Surrogate-model predictions

cubic CdF₂(110) with a cubic SrTiO₃(110) overlayer
functional: ML-estimated r2SCAN+rVV10
ideal work of separation: 1.4 J/m²

P4/nmm Bi2OS2(001) on Pm-3m LaAlO3(110)
functional: ML-estimated r2SCAN+rVV10
ideal work of separation: 0.6 J/m²

Pmmn Ag3Sn(001) on I41md TaP(101)
functional: ML-estimated r2SCAN+rVV10
ideal work of separation: 2 J/m²

P6/mmm ScB2(10-11) on Pbam Ca2SnO4(010)
functional: ML-estimated r2SCAN+rVV10
remark: this method failed a lab check: work of separation
ideal work of separation: 2.6 J/m²

cubic ScPdSb(100) with a hexagonal NiSb(10-10) overlayer
functional: ML-estimated r2SCAN+rVV10
remark: this method failed a lab check: work of separation
ideal work of separation: 1.4 J/m²

Cu3Au-type NbIr₃(100) with an AlB2-type ThNi₂(10-10) overlayer
functional: ML-estimated r2SCAN+rVV10
ideal work of separation: 5.7 J/m²

orthorhombic perovskite SrNbO₃(101) with a hexagonal VB₂(10-12) overlayer
functional: ML-estimated r2SCAN+rVV10
ideal work of separation: 3.7 J/m²

B32 LiGa(110) with a body-centered cubic Li(110) overlayer
functional: ML-estimated r2SCAN+rVV10
ideal work of separation: 1.4 J/m²

rhombohedral SbI₃(10-11) with a CaF2-type NiSi₂(110) overlayer
functional: ML-estimated r2SCAN+rVV10
remark: this method failed a lab check: work of separation
ideal work of separation: 0.4 J/m²

tetragonal Sr₄P₂O(101) with an orthorhombic Cu₂SnTe₃(121) overlayer
functional: ML-estimated r2SCAN+rVV10
remark: this method failed a lab check: work of separation
ideal work of separation: 1 J/m²

orthorhombic Ru₅Si₃(100) with a cubic ScPd₃(100) overlayer
functional: ML-estimated r2SCAN+rVV10
ideal work of separation: 3.9 J/m²

Cmcm YGe(010) on P-3m1 MgBr2(0001)
functional: ML-estimated r2SCAN+rVV10
remark: this method failed a lab check: work of separation
ideal work of separation: 0.4 J/m²

rutile-type RuO₂(110) with a tetragonal TaRu(101) overlayer
functional: ML-estimated r2SCAN+rVV10
ideal work of separation: 4.6 J/m²

TaSi₂(11−21) covered by Ir(001)
functional: ML-estimated r2SCAN+rVV10
remark: this method has passed no lab check, and failed one on pairs that react
ideal work of separation: 5.3 J/m²

monoclinic Sb₂AsS₂(20-1) with a t-HfO₂(001) overlayer
functional: ML-estimated r2SCAN+rVV10
ideal work of separation: 0.4 J/m²

Fm-3m Al(100) on R-3c InF3(11-20)
functional: ML-estimated r2SCAN+rVV10
remark: this method failed a lab check: work of separation
ideal work of separation: 1.5 J/m²

cubic CaS(100) with a tetragonal BaS₃(101) overlayer
functional: ML-estimated r2SCAN+rVV10
ideal work of separation: 0.4 J/m²

rhombohedral Bi₂Te₃(0001) with a hexagonal WN(0001) overlayer
functional: ML-estimated r2SCAN+rVV10
remark: this method failed a lab check: work of separation
ideal work of separation: 1.4 J/m²

tetragonal NiF₂(110) with a cubic AuZn(110) overlayer
functional: ML-estimated r2SCAN+rVV10
remark: this method failed a lab check: work of separation
ideal work of separation: 0.7 J/m²

cubic SrPd₂(100) with a C11b TaNi₂(110) overlayer
functional: ML-estimated r2SCAN+rVV10
ideal work of separation: 2.9 J/m²

wurtzite-stannite Cu₂MgSiS₄(010) with an anti-ThCr2Si2-type La₂BiO₂(101) overlayer
functional: ML-estimated r2SCAN+rVV10
remark: this method failed a lab check: work of separation
ideal work of separation: 0.7 J/m²

Pnma HfSi(001) on I4/mcm CoSn2(101)
functional: ML-estimated r2SCAN+rVV10
ideal work of separation: 2 J/m²

orthorhombic SrGd₂O₄(001) with a cubic MgTe₂(110) overlayer
functional: ML-estimated r2SCAN+rVV10
ideal work of separation: 0.7 J/m²

Ti-terminated Ti₃SiC₂(0001) covered by Sr(001)
functional: ML-estimated r2SCAN+rVV10
remark: this method has passed no lab check, and failed one on pairs that react
ideal work of separation: 1.6 J/m²

cubic CaS(100) with a cubic LaTe(100) overlayer
functional: ML-estimated r2SCAN+rVV10
remark: this method failed a lab check: work of separation
ideal work of separation: 0.4 J/m²

tetragonal Ta₂Si(101) with an α-Al(111) overlayer
functional: ML-estimated r2SCAN+rVV10
ideal work of separation: 3.4 J/m²

hexagonal perovskite Ba₅Ta₄O₁₅(0001) with a face-centered cubic Ag(100) overlayer
functional: ML-estimated r2SCAN+rVV10
remark: this method failed a lab check: work of separation
ideal work of separation: 0.5 J/m²

face-centered cubic Ni(100) with a Fe2P-type Pd₂Si(11-21) overlayer
functional: ML-estimated r2SCAN+rVV10
ideal work of separation: 4.1 J/m²

hexagonal VP(10-10) with an orthorhombic Ag₃Sn(001) overlayer
functional: ML-estimated r2SCAN+rVV10
ideal work of separation: 1.5 J/m²

Pm-3m NiAl(111) on P-3m1 Mg3Sb2(0001)
functional: ML-estimated r2SCAN+rVV10
remark: this method failed a lab check: work of separation
ideal work of separation: 2.2 J/m²

face-centered cubic Ni(110) with an antifluorite Ir₂P(110) overlayer
functional: ML-estimated r2SCAN+rVV10
ideal work of separation: 3.8 J/m²

R3m MoS2(0001) on Pmn21 AgCd2GaS4(110)
functional: ML-estimated r2SCAN+rVV10
ideal work of separation: 0.2 J/m²